Estimated by a model fitted to DFT

We ran ML-HSE06 hybrid DFT on the Feᵢ–C_Ga center in GaN (gallium nitride) and found that its binding energy (positive if they attract) (C_Ga(+1) + Fe_i(0) → C_Ga–Fe_i(+1)) is 1.49 eV.

We ran surrogate HSE06 hybrid DFT on interstitial Na (Naᵢ) diffusion in rhombohedral lithium tantalate (1+ charge state) and found that its migration barrier is 1.29 eV.

We ran ML-estimated HSE06 hybrid DFT on the O_Ce–Cd_Ce center in ceria (CeO₂) (remark: shallow levels aren't counted) and found that its transition level above valence band (0/-2) is 1.64 eV.

We ran estimated HSE06 hybrid DFT on Be on Si's site next to interstitial Cu in 3C-SiC (space group F-43m) and found that its binding energy (positive if they attract) (Fermi level at the valence band's top) is 1.3 eV.

We ran estimated HSE06 hybrid DFT on the B_Ge–As_O center in rutile germanium dioxide (space group P4₂/mnm) and found that its binding energy (positive if they attract) (As_O(-1) + B_Ge(-1) → As_O–B_Ge(-2)) is 0.31 eV.

When the Nb_W–Nb_W center in 2H-tungsten diselenide is calculated with ML-estimated HSE06 hybrid DFT (remark: shallow levels aren't counted), the transition level above valence band (-1/-2) is 0.39 eV.

We ran ML-predicted HSE06 hybrid DFT on the Fᵢ–Li_Al center in corundum (alumina) and found that its binding energy (positive if they attract) (Li_Al(0) + F_i(0) → Li_Al–F_i(0)) is 1.59 eV.

When the Fᵢ–Vac_Si center in α-quartz silica (space group P3₂21) is calculated with surrogate HSE06 hybrid DFT, the binding energy (positive if they attract) (v_Si(0) + F_i(0) → v_Si–F_i(0)) is 2.23 eV.